Estimates for ideal, clean interfaces

formula; theory; remark; result
Nb3Au(100)/ZnSe(110); surrogate r2SCAN+rVV10; this method failed a lab check: work of separation; work of interfacial separation 1.91 J/m2
Cr(111)/Nb3Al2C(100); surrogate r2SCAN+rVV10; -; work of interfacial separation 3.99 J/m2
Y(0001) in contact with C(110) (diamond type); surrogate r2SCAN+rVV10; this method failed its lab check; work of separation (WoS) 4.72 J/m2
RbTbS2(10-14)/RbTmO2(10-14); surrogate r2SCAN+rVV10; -; work of interfacial separation 0.68 J/m2
Fe3Al2Si4(001)/Ta4N5(100); surrogate r2SCAN+rVV10; -; work of interfacial separation 2.77 J/m2
PdAs2(100)/VTc(100); surrogate r2SCAN+rVV10; -; work of interfacial separation 3.71 J/m2
ZnSe2(100)/InAs(110); surrogate r2SCAN+rVV10; -; work of interfacial separation 0.47 J/m2
Sn(100) in contact with rock salt-type TiC(001); surrogate r2SCAN+rVV10; this method has passed no lab check, and failed one on pairs that react; work of separation (WoS) 1.23 J/m2